# A fitted model's guesses

| formula | symmetry | system | theory | remark | result |
|---|---|---|---|---|---|
| NiMgSi₂O₆ | #15 | at 300 kelvin | ML-r2SCAN+U | - | isotopically pure lattice thermal conductivity 12.1 W/(m K) |
| ZrPdBi₂O₆ | #5 | - | ML-HSE06 | - | estimated band gap 2.52 eV |
| Sn₂BaCs₂O₆ | #139 | (100) surface, from the bulk band edges | ML-HSE06 | - | ionization energy 5.14 eV |
| Al₂CuNaTe₄ | #82 | - | ML-r2SCAN | - | electronic permittivity by r2SCAN 6.80 |
| HfBeBa₂S₅ | #36 | - | ML-r2SCAN+rVV10 | - | electron effective mass 0.54 electron masses |
| InTaO4 | P2/c | Tc on Ta's site, in the growth that favours it most | ML-r2SCAN with HSE06 band edges | further charges may be stable | formation energy with Fermi level in mid gap 0.48 eV |
| Mn₂GeSe₄ olivine | - | (210) surface, from the bulk band edges | ML-HSE06 | - | ionization energy 5.81 eV |
| HgTlKF₆ | #102 | - | ML-r2SCAN | - | estimated band gap 2.42 eV |